Estimated by a model fitted to DFT

Task: estimate the ML-HSE06 result for the S$_{\mathrm{C}}$–Cl$_{\mathrm{i}}$ center in 3C-SiC in No. 216.
Answer: pairing energy for n-type limit, E$_F$ = E$_c$ (positive means attraction) 0.97 eV

Q: What does surrogate HSE06 give for the Y$_{\mathrm{Hf}}$–O$_{\mathrm{i}}$ center in polar orthorhombic HfO$_2$ in No. 29?
A: The pairing energy for Y$_{\mathrm{Hf}}$ (q = -1) + O$_{\mathrm{i}}$ (q = -2) -> (Y$_{\mathrm{Hf}}$-O$_{\mathrm{i}}$) (q = -3) (positive means attraction) is 0.12 eV.